Surrogate-model predictions for materials that may not exist:

Crystal	Symmetry	Case	Method	Remark	Result
Be4SnBi	No. 15	-	ML-r2SCAN meta-GGA	-	ε2 at 0.5 eV excluding the intraband (Drude) term 33
CaHf2Zn13B18Te3O42	No. 217	-	ML-r2SCAN meta-GGA	-	total infrared intensity 38179 km/mol
La2Ga3Pd	No. 127	-	ML-r2SCAN meta-GGA	-	ε2 at 1 eV excluding the intraband (Drude) term 36
orthorhombic Ca2Ge	-	H interstitial (H_i)	ML-HSE06 hybrid DFT	further charges may be stable	(+/0) thermodynamic transition level below the conduction band edge 0.5 eV